Estimates, from a fitted model

Columns: ML-estimated band-gap energy [electronvolts]; ML-estimated linear thermal expansion coefficient [10⁻⁶/K]
Cd0.96Zn0.04S: 2.46, 3.9
RuSi3P3 (P21, No. 4): 1.76, 6.4
Cd0.92V0.08O: 2.52, 12
NaCeSe1.9S0.1: 2.14, 16
LiCaV0.11P0.89O4: 4.40, 11
CrTl4MnI9: 1.84, 26
CdAgLaAs2: 0.56, 13
Rb2ZrI4Br2: 2.24, 35
LiIn(GeSe3)2: 2.25, 11
Cs2VCuSe4: 1.42, 24
K0.6Cs1.4TeI6: 1.47, 41
MoLa3O7: 1.77, 10
Ge0.96Co0.0099Fe0.0001W0.03O2: 4.31, 6.8
SrBiO5As (P-1, No. 2): 3.51, 12
InCrNa2GeSe5: 1.45, 15
TaLaBa2O6: 4.48, 7.1